Estimated by a model fitted to DFT

formula; method; remark; work of separation [J/m²]
P6/mmm VB2(10-11) on I4/mmm Pt2Si(112); ML-predicted r2SCAN+rVV10; -; 2.72
Pm-3m NbIr3(100) on I4/mmm In(101); ML-predicted r2SCAN+rVV10; -; 3.78
P6/mmm LaGa2(10-12) on Im-3m V(110); ML-predicted r2SCAN+rVV10; -; 3.18
Cu(111) on top of NbB(111); ML-predicted r2SCAN+rVV10; this method has passed no lab check, and failed one on pairs that react; 3.52
Fm-3m ZrN(100) on P4/nmm ThOSe(001); ML-predicted r2SCAN+rVV10; this method failed a lab check: work of separation; 1.02
TmAu(100) [Pm-3m]/TiAl(110) [P4/mmm] junction; ML-predicted r2SCAN+rVV10; -; 2.82
PrMg(100) [Pm-3m]/Zn(0001) [P6_3/mmc] junction; ML-predicted r2SCAN+rVV10; -; 2.09
Pm-3m NiAl(110) on Pmn21 TaIrTe4(001); ML-predicted r2SCAN+rVV10; -; 0.79
LiC(101) [Immm]/AlP(100) [F-43m] junction; ML-predicted r2SCAN+rVV10; -; 1.1
SrAg5(0001) [P6/mmm]/La(0001) [P6_3/mmc] junction; ML-predicted r2SCAN+rVV10; -; 2
Cd(0001) [P6_3/mmc]/K2SnCl6(111) [Fm-3m] junction; ML-predicted r2SCAN+rVV10; this method failed a lab check: work of separation; 0.28
MoO2(100) [P2_1/c]/CuScO2(10-10) [P6_3/mmc] junction; ML-predicted r2SCAN+rVV10; this method failed a lab check: work of separation; 0.99
Ta2B(101) [I4/mcm]/WS2(0001) [P6_3/mmc] junction; ML-predicted r2SCAN+rVV10; this method failed a lab check: work of separation; 1.48
Nb(110) [Im-3m]/Zr2Se(010) [Pnnm] junction; ML-predicted r2SCAN+rVV10; -; 3.38
I4/mmm Ba4As2O(001) on Fm-3m K2SnCl6(100); ML-predicted r2SCAN+rVV10; -; 0.42
TiAl(110) [P4/mmm]/Hf3Ge2(110) [P4/mbm] junction; ML-predicted r2SCAN+rVV10; -; 3.23